Within ML-r2SCAN+U+rVV10, K<sub>2</sub>TlCrI<sub>6</sub> [Fm-3m] is found to have a hole mass of 0.68 m_e. Within ML-DFT-r2SCAN, CdSb<sub>32</sub>O<sub>47</sub> [P1] is found to have a hole mass of 8.3 m_e. Within ML-r2SCAN+rVV10, C5H16N2O11S2Te [P-1] is found to have a hole mass of 10.7 m_e. Within ML-DFT-r2SCAN, RbBiW<sub>2</sub>O<sub>8</sub> [C2/c] is found to have a hole mass of 1.71 m_e. Rb<sub>2</sub>PbUSe<sub>4</sub> [P2/m] was studied in ML-r2SCAN+rVV10, where its hole mass equals 1.81 m_e. Ca<sub>3</sub>Ag<sub>2</sub>PF<sub>5</sub> [Cmmm] was studied in ML-DFT-r2SCAN, where its hole mass equals 0.62 m_e. Within ML-DFT-r2SCAN, Ba<sub>3</sub>GeO<sub>5</sub> [I4/mcm] is found to have a hole mass of 1.39 m_e. Within ML-DFT-r2SCAN, RaCd<sub>2</sub>P<sub>2</sub> [P-3m1] is found to have a hole mass of 0.45 m_e. Within ML-DFT-r2SCAN, Tl<sub>2</sub>Zr(AsO<sub>4</sub>)<sub>2</sub> [P-3] is found to have a hole mass of 3.8 m_e. Cs2Fe4O7 [P-31m] was studied in ML-DFT-r2SCAN, where its hole mass equals 2.81 m_e. Within ML-DFT-r2SCAN, strontium nitride bromide [R-3m] is found to have a hole mass of 12.6 m_e. MnTi<sub>23</sub>O<sub>48</sub> [Cm] was studied in ML-r2SCAN+U, where its hole mass equals 8.2 m_e.